Output of a DFT surrogate for materials that may not exist (not first-principles results):

Task: estimate the ML-r2SCAN+rVV10 result for amorphous Al70Mg30 oxynitride with 28% N (remark: a learned potential made the glass).
Answer: material density 3.0 g/cm^3

Task: estimate the ML-r2SCAN result for BaCa3La6Pu4Mg6Si10H6 (space group P4mm).
Answer: estimated band-gap energy 0.0 eV

Q: What does ML-r2SCAN give for In2O3-Ta2O5 glass (molar ratio 67:33) (remark: a learned potential made the glass)?
A: The static relative permittivity εr is 18.

Q: What does ML-r2SCAN+rVV10 with HSE06 band edges give for the RhTe2/single-layer PdSe2 junction (remark: this method failed a lab check)?
A: The φBn is 1.2 eV.

Task: estimate the ML-r2SCAN with hybrid band edges result for a film of N0.9Ta0.1O1.6 on GaN (remark: a learned potential made the glass; this method failed a lab check).
Answer: CBO (N0.9Ta0.1O1.6 relative to GaN) 2.3 eV

Task: estimate the ML-r2SCAN result for Ag3MgIn (space group C2/c).
Answer: estimated band-gap energy 0.0 eV

Q: What does ML-HSE06 give for Hf4SO11 (space group P-1)?
A: The heat of formation is -3.0 eV atom⁻¹.

Task: estimate the ML-r2SCAN+rVV10 result for Ag2As4S7 (space group P21/c).
Answer: hole effective mass mh* 1.5 mₑ

Q: What does ML-r2SCAN+U give for Ti5V2Fe7O23 (space group P6/mmm)?
A: The hole effective mass mh* is 15 mₑ.

Q: What does ML-r2SCAN give for MgCaSn2Te2O12 (space group P21)?
A: The isotopically pure average lattice thermal conductivity at room temperature (r2SCAN, BTE) is 7 W/(m K).

Q: What does ML-r2SCAN give for a (1 1 0)-oriented surface of Zn3Mn2Ta4O16 (space group P1)?
A: The specific surface energy is 1.0 J m-2.

Q: What does ML-r2SCAN+rVV10 with HSE06 band edges give for the Tm_Be defect in Be3Bi2P4 (space group Pna21) (at the chemical potential limit most favorable to the defect) (remark: further charges may be stable)?
A: The formation energy (EF = Eg/2) is 2.0 eV.